# Approximate values from a learned model for real and hypothetical materials (not calculations)

| Crystal | Symmetry | Functional | Result |
|---|---|---|---|
| TiTaGaC | P-6m2 | ML-r2SCAN meta-GGA | reflectance dip wavelength 539 nm |
| TiCo2As | Fm-3m | ML-r2SCAN meta-GGA | largest local moment 1.30 Bohr magnetons |
| YMgScSe4 | Imma | ML-r2SCAN with spin–orbit coupling | r²SCAN bandgap including SOC 1.49 eV |
| TiTaSN | P63mc | ML-r2SCAN meta-GGA | interband ε_2 at 1.5 eV 28.2 |